Machine-learning estimates, not calculations

ML-estimated r2SCAN+rVV10 predicts that R3m MoS2(0001) on Pm-3m CsCl(110) has a work of separation of 0.3 J/m².

ML-estimated r2SCAN+rVV10 predicts that Pd(001) on Na2O(111) (antifluorite structure) (remark: this method failed a lab check: a work of adhesion's change between two substrates) has a work of separation of 0.7 J/m².

ML-estimated r2SCAN+rVV10 gives a BAsO<sub>4</sub>(100)/CdTe(110) stack a work of separation of 0.4 J/m².

ML-estimated r2SCAN+rVV10 predicts that an Ir<sub>2</sub>P(110)/MgBr<sub>2</sub>(0001) stack (remark: this method failed a lab check: work of separation) has a work of separation of 0.3 J/m².

ML-estimated r2SCAN+rVV10 predicts that a Co<sub>2</sub>AlSi<sub>2</sub>(11-20)/Rb<sub>2</sub>S(110) stack (remark: this method failed a lab check: work of separation) has a work of separation of 0.8 J/m².

ML-estimated r2SCAN+rVV10 gives a SrSn(010)/Ga(001) stack a work of separation of 1.1 J/m².

ML-estimated r2SCAN+rVV10 gives a LaTaO<sub>4</sub>(100)/WS<sub>2</sub>(0001) stack a work of separation of 0.5 J/m².

ML-estimated r2SCAN+rVV10 predicts that a ZrAl<sub>3</sub>(001)/WB(001) stack has a work of separation of 3.6 J/m².

ML-estimated r2SCAN+rVV10 gives P63/mmc Ti2GaN(0001) on Pna21 ZnSiN2(100) (remark: this method failed a lab check: work of separation) a work of separation of 4.1 J/m².

ML-estimated r2SCAN+rVV10 gives a TiSe<sub>2</sub>(0001)/TiGe<sub>2</sub>(111) stack a work of separation of 0.5 J/m².

ML-estimated r2SCAN+rVV10 gives Pnma PbBr2(001) on Pnma InSbS3(001) a work of separation of 0.2 J/m².

ML-estimated r2SCAN+rVV10 predicts that a CoSn<sub>2</sub>(101)/MgTi<sub>2</sub>O<sub>5</sub>(110) stack (remark: this method failed a lab check: work of separation) has a work of separation of 0.4 J/m².

ML-estimated r2SCAN+rVV10 predicts that the Nb(110)/In<sub>2</sub>O<sub>3</sub>(0001) (corundum structure) interface (remark: this method failed a lab check: a work of adhesion's change between two substrates) has a work of separation of 3.5 J/m².

ML-estimated r2SCAN+rVV10 gives P63mc ZnO(10-10) on P2/c ScTaO4(010) a work of separation of 1.9 J/m².

ML-estimated r2SCAN+rVV10 gives the Zr(0001)/N-terminated TaN(0001) (tungsten carbide structure) interface (remark: this method has passed no lab check, and failed one on pairs that react) a work of separation of 6.9 J/m².

ML-estimated r2SCAN+rVV10 predicts that a Cr<sub>3</sub>C<sub>2</sub>(001)/MgB<sub>2</sub>(10-11) stack has a work of separation of 3.8 J/m².